About these data: all values are estimated by a machine-learned model of the named method and are neither calculated nor measured. Some random noise has been added.

Within the estimated DFT-HSE06 approximation, the binding energy (positive if they attract) (between neutral defects) for a gold substitutional paired with a titanium substitutional in α-Ge takes the value 0.7 eV.
The value we adopt for the estimated DFT-HSE06 attachment energy (one extra neutral interstitial joining a neutral cluster, positive if bound) of tantalum at an interstitial site added to a vacancy whose nearest neighbours include one B in diamond cubic Si (Fd-3m) is about 4.0 eV.
The short answer is that the estimated DFT-HSE06 binding energy (positive if they attract) (between neutral defects) for the W-Sc pair (W_{Si}–Sc_{i}) in Si is 1.6 eV.
Evaluating the interstitial trapping energy (energy before capture minus energy after, neutral charge states throughout) for the complex formed when an extra niobium atom between lattice sites joins a vacancy with two Al on neighbouring lattice sites in elemental silicon (Si) with estimated DFT-HSE06 gives 2.2 eV.
At the estimated DFT-HSE06 level, the full dissociation energy (cost of separating the cluster into a vacancy and individual dopants, all neutral) for a monovacancy with four B substituted in its first shell in diamond cubic Si (Fd-3m) is 2.4 eV.
We consider Ti-terminated Ti2SC (0001) covered first with sulfur at an areal density of 6.5 nm^-2 and then with Au (111) (remark: this method has passed no lab check, and failed one on pairs that react), for which the estimated r²SCAN+rVV10 relaxed separation work is 0.9 J/m^2.
For a system consisting of tetragonal zirconia-structured ZrO2 (101) coated with Cu3Au (111), with 3.7 atoms of carbon per square nanometre at the boundary (remark: this method failed a lab check: a work of adhesion's change between two substrates), the estimated r²SCAN+rVV10 relaxed separation energy per unit area is 1.1 J/m^2.
Using estimated DFT-HSE06, we find that the pairing energy (energy cost of separating the pair) for neutral defects for Br on Si's site next to Ta on Ge's site in zinc-blende SiGe (F-43m, an ordered alloy) is 1.4 eV.
The estimated DFT-HSE06 sequential binding energy (energy with which the preformed neutral cluster holds one further neutral interstitial) for the defect in germanium (Ge) made by adding an extra carbon atom between lattice sites to a vacant site bordered by two Bi in substitutional positions is about 2.3 eV.
Result for Ge on Si's site next to Te on Si's site in diamond cubic Si (Fd-3m), estimated DFT-HSE06 level, binding energy (positive if they attract) (between neutral defects): 0.25 eV.
We report the estimated DFT-HSE06 complex binding energy (neutral pair from neutral constituents, energy released on pairing) for the (La(Al) + Ti(Al)) complex in θ-aluminum(III) oxide (C2/m, no. 12) as 0.60 eV.
Note on an interstitial Zr atom paired with Te at a substitutional site in diamond-cubic germanium (Fd-3m): binding energy (positive if they attract) (between neutral defects) with estimated DFT-HSE06 is 1.22 eV.
